# Estimates from a network trained on simulations for real and hypothetical materials

formula, space group, case, method, remark, result
MnBeZn4Te5S, P21/c, -, ML-r²SCAN+rVV10, -, shear elastic modulus 23.9 GPa
hexagonal YSi2(10-11)/cubic NiAl(110) interface, -, -, ML-r²SCAN+rVV10, this method failed a lab check, interface separation energy 2.19 J m⁻²
ScZrPt2SnBi, P-4m2, "Sc/Pt site exchange, charge: 0", ML-DFT (r2SCAN), -, site-exchange energy for two neighboring atoms 4.63 eV
InCrNbO7, P-1, -, ML-hybrid DFT (HSE06), -, predicted E_g 3.76 eV
Ca3Mn12Al2Co4O36, Pc, at a temperature of 300 K, ML-r²SCAN+U, -, κ_L (isotopically pure) 13.4 W/m·K
Cu3PtO4, P4122, -, ML-DFT (r2SCAN), -, predicted E_g 0.44 eV
ordered Al2Zn0.25Hg0.75Se4, Cmc21, -, ML-hybrid DFT (HSE06), -, predicted E_g 2.40 eV
LiYbBO3, P21/c, "neutral O vacancy, O-rich", ML-DFT (r2SCAN), -, energy of formation 6.25 eV